A fitted model's guesses for known or invented materials:

* SrCa2Te3 (P-3m1): ML-DFT (r2SCAN) electron effective mass 0.4 m_e
* Pna2_1 ZnGeN2 (010)/Pnma LaFeO3 (100) stack: ML-r2SCAN+rVV10 (remark: this method failed a lab check) ideal work of separation 2.2 J/m²
* amorphous Si81Fe19 oxynitride with 19% N: ML-r2SCAN+rVV10 (remark: a learned potential made the glass) modulus of elasticity in tension 93 GPa
* TlSrGaF6 (C2/m, #12), S_{F} center: ML-r2SCAN with HSE06 band edges (remark: further charges may be stable) acceptor level (0/-1) above Ev 2.6 eV
* CrVMoO6 (P4_2nm, #102): ML-r2SCAN+U estimated bandgap energy 0.6 eV
* Ni2RuIn (Fm-3m): ML-DFT (r2SCAN) E_form 0.1 eV atom⁻¹
* Sr2ZnAs (Amm2), (001) surface: ML-DFT (r2SCAN) workfunction 2.2 eV
* Co2MnSi(010) (Cmcm, #63): ML-DFT (r2SCAN) E_ads(F) from r2SCAN -0.9 eV
* melt-quenched amorphous Y0.41Mg0.32Si0.27O1.475: ML-r2SCAN with HSE06's shift (remark: a learned potential made the glass; this method failed a lab check) estimated Tauc optical gap 5.8 eV
* CuPd2Se2 (Ibam, #72), pair of Pd_Cu and Cu_Pd antisite defects, charge: 0: ML-r2SCAN+rVV10 close anti-site pair energy 0.7 eV
* C9H12Pb2O6 (P1, #1): ML-r2SCAN+rVV10 effective hole mass 3.1 m_e
* a-HfSiO4 with a Fe3Os metal gate: ML-DFT (r2SCAN) (remark: a learned potential made the glass; this method failed a lab check) metal gate effective work function 4.5 eV
* melt-quenched amorphous In11S75Sb14: ML-r2SCAN+rVV10 (remark: a learned potential made the glass) formation energy -0.2 eV atom⁻¹
* Sc2O2S (P-3m1): ML-r2SCAN+rVV10 directionally averaged lattice thermal conductivity κl at 300 K for a monoisotopic composition (Peierls–Boltzmann equation, r2SCAN) 16 W m-1 K-1
* ZnxMg1−xSe (x = 0.125)/Hg0.1875Zn0.5Cd0.3125Se heterojunction, strained to GaAs (001): ML-HSE06 + SOC (remark: this method failed a lab check) conduction band offset (second layer relative to the first layer) -1.1 eV
* Hf2SiO4(CO3) (P-1, #2): ML-DFT (r2SCAN) electronic dielectric constant 3.8